Approximate values: calculated results with some random noise added.

Question: For the interface of Si on Si0.75Ge0.25(001) (remark: the alloy is an ordered stand-in), what is the CBO (Si − Si₀.₇₅Ge₀.₂₅) in approximate HSE06 hybrid DFT? Answer: -0.05 eV.
[approximate HSE06 hybrid DFT] The barrier to migration along the (0 0 1) plane for nitrogen-vacancy-assisted migration of nitrogen-site fluorine in wurtzite GaN (q = +3) (remark: The guest and the vacancy have formal charges of one sign, so they may repel, and be kept together only by the definition) is about 3.1 eV.
Property: binding energy for neutral defects (positive = bound); system: a tin–copper defect pair (Sn_Si–Cuᵢ) in quartz (SiO₂) (P3₂21, #154); approximate HSE06 hybrid DFT value: 1.63 eV.
In approximate r2SCAN+rVV10 with HSE06 band edges, the VBO (Sb₂Te₃ − HfSSe) associated with HfSSe on Sb2Te3 (remark: this method failed a lab check: barrier for holes) is about 1.34 eV.
Modelling an aluminum–arsenic defect pair (Al_Si–As_Si) in diamond cubic Si with approximate r2SCAN meta-GGA, one finds that the E_rel (lowest found at r = 3.85 Å, q = 0, zero at the nearest pair) is about 0.51 eV.
In the case of an arsenic–lithium defect pair (As_N–Liᵢ) in wurtzite GaN, the (+/2+) defect level above the top of the valence band from approximate HSE06 hybrid DFT is 0.40 eV.
Our approximate HSE06 hybrid DFT estimate of the metastable (3-/2-) defect level below the bottom of the conduction band for Mg on Hf's site next to Sc on Hf's site in monoclinic HfO2 (P21/c) is 4.21 eV.
For a WTeS/MoTeSe heterobilayer (remark: this method failed a lab check: barrier for holes), the VBO (MoTeSe − WTeS) at the approximate r2SCAN+rVV10 with HSE06 band edges level of theory is about 0.82 eV.
The short answer is that the approximate r2SCAN (VASP, relaxed) change in n-type Schottky barrier height for P substituting for Si in plane 5 (site 1, 4 Si neighbors) at the a-Ti₀.₅₀Si₀.₅₀/Si interface, sample 14 is -0.81 eV.
The approximate HSE06 hybrid DFT data give the binding energy for neutral defects (positive = bound) for a boron–phosphorus defect pair (B_C–P_Si) in 4H-SiC as 3.91 eV.
If you need the E_seg (bulk → site) for Sb substituting for Si in plane 4 (site 3, 4 Si neighbors) at the a-Ni₀.₅₀Si₀.₅₀/Si interface, sample 4, approximate r2SCAN (VASP, relaxed) gives about -0.54 eV.
Approximate r2SCAN meta-GGA predicts the (-/0) defect level above the top of the valence band for a phosphorus–vacancy defect pair (P_Si–V_Si) in beta-Si₃N₄ (remark: the host may rearrange around P_Si–v_Si(0); the host may rearrange around P_Si–v_Si(-1); P_Si–v_Si can rearrange into a lower defect) to be about 0.42 eV.
For the In(101)/1L SnSe₂ contact, approximate r2SCAN+rVV10 gives the unrelaxed separation energy per unit area as about 0.97 J/m^2.
With approximate HSE06 hybrid DFT, the binding energy for neutral defects (positive = bound) for As on Ga's site next to a vacancy of Ga in zinc-blende GaAs (F-43m) (remark: As_Ga–v_Ga can rearrange into a lower defect; v_Ga can rearrange into a lower defect) is about 1.9 eV.
Within the approximate r2SCAN meta-GGA approximation, the three-dimensional migration energy for Snᵢ diffusion in diamond-cubic C (q = 0, unpaired electrons: 2) (remark: If the spin changes on the way, to 0 unpaired electrons, the barrier in r2SCAN could be as low as 5.76 eV; If the spin changes on the way, to 0 unpaired electrons, the barrier in HSE06 could be as low as 5.79 eV; In r2SCAN, in the smaller cell, this record's own spin lies at only 5.92 eV at the highest saddle of the path with 0 unpaired electrons) takes the value 7.2 eV.
The approximate r2SCAN meta-GGA value of the energy change on moving the impurity from bulk germanium to the interface for Ga in place of Ge or Si at the interface of Ge on Si(001) (0.84×10¹⁴ per cm²) is 0.14 eV.
The barrier to migration along the (0 0 1) plane for Moᵢ diffusion in hexagonal La₂O₃ (q = +2) (remark: The lowest form's or the saddle's largest moves, in the smaller cell and then in HSE06, add up to over 0.8 Å, so HSE06's value is less sure; If the spin changes on the way, to 2 unpaired electrons, the barrier in r2SCAN could be as low as 2.43 eV; If the spin changes on the way, to 2 unpaired electrons, the barrier in HSE06 could be as low as 2.43 eV), according to approximate r2SCAN meta-GGA, is 2.82 eV.
The approximate r2SCAN meta-GGA value of the segregation free energy at grain boundaries (ΔF_seg) for the Sr impurity in Ni at T = 700 K is -2.33 eV.
